Machine-learning estimates (not first-principles results).

ML-HSE06 run on cadmium sulphide in P63mc, Ho-for-Cd substitution (Ho_Cd) (remark: further charges may be stable; 4f levels left out) finished: (+/0) defect level above the top of the valence band = 2.2 eV
ML-r²SCAN+rVV10 run on melt-quenched amorphous In4Ge6Te3S87 (remark: a learned potential made the glass) finished: density ρ = 2.5 g/cm^3
ML-r²SCAN run on Ca8In3Co3Ge2Se3N2 in Pm finished: bulk modulus = 55 GPa
ML-r²SCAN run on Li4YSbO6 in C2 finished: ion-clamped dielectric constant (r²SCAN) = 3.4
ML-r²SCAN with HSE06 band edges run on Sc3In on InAs(001) (remark: this method failed a lab check) finished: E_c − E_F at the interface = -0.6 eV
ML-r²SCAN+rVV10 run on amorphous Al43Nb29Zr28 oxide (remark: a learned potential made the glass) finished: formation energy E_f = -3.2 eV atom⁻¹
ML-PBEsol run on Sc4SbSe2 in Cmcm finished: shear modulus = 37 GPa
ML-r²SCAN run on crystalline Ti3Ir/a-ZrO2 stack (remark: a learned potential made the glass) finished: unrelaxed W_ad = 4.7 J m-2
ML-r²SCAN run on melt-quenched amorphous (Na2O)0.575(WO3)0.425 (remark: a learned potential made the glass) finished: static dielectric constant = 8
ML-r²SCAN+U run on Ni(PF6)2 in C2221 (remark: without LO-TO splitting) finished: highest phonon wavenumber at q = 0 (without LO–TO splitting) = 971 cm-1
ML-r²SCAN+U run on Mn3Ti3Te2O16 in P2/m finished: effective mass of electrons = 2.7 m_0
ML-r²SCAN+rVV10 run on amorphous Si56Y26Al18 oxynitride with 20% N (remark: a learned potential made the glass) finished: formation energy E_f = -2.8 eV atom⁻¹
ML-r²SCAN run on YSc2Zn6 (10-10) in P6/mmm finished: WF = 4.3 eV
ML-r²SCAN run on Mn4CrS8 in R-3m, Cr–Mn antisite pair, charge: 0 finished: site-exchange energy for two neighboring atoms = 0.1 eV
ML-r²SCAN+rVV10 run on Ba4Ti3O10 in P-3m1 finished: effective mass of electrons = 1.6 m_0
ML-r²SCAN run on amorphous SiO2/HfO2 with a mixed-oxide dipole layer (50% Te, 50% Na) (remark: a learned potential made the glass; this method failed a lab check; the HfO2 is largely crystalline) finished: V_t shift = -1.23 V
ML-r²SCAN run on Au3Al8 in P3m1, (0001) surface finished: WF = 4.3 eV
ML-r²SCAN run on Cd2GaTaN4 in I-4 finished: m_h* = 1.4 m_0
ML-HSE06 run on orthorhombic perovskite cadmium titanium oxide in Pnma finished: ΔH_f = -2.4 eV atom⁻¹
ML-r²SCAN with HSE06's shift run on melt-quenched amorphous (WO3)0.864(Ta2O5)0.085(Al2O3)0.051 (remark: a learned potential made the glass; this method failed a lab check) finished: predicted Tauc bandgap E_g = 4.1 eV
ML-r²SCAN+rVV10 run on amorphous Mo45Hf38Ga17 oxide (remark: a learned potential made the glass) finished: formation energy E_f = -2.8 eV atom⁻¹
ML-r²SCAN+rVV10 run on Cs3Sc2Cl9 (10-14) in R-3c finished: VBM depth below vacuum = 7.0 eV
ML-r²SCAN with HSE06's shift run on a-Ta0.48Mg0.35Si0.17O1.89 (remark: a learned potential made the glass; this method failed a lab check) finished: predicted Tauc bandgap E_g = 5.0 eV
ML-r²SCAN run on melt-quenched amorphous Ge36Sb19Se45 (remark: a learned potential made the glass) finished: static dielectric constant = 23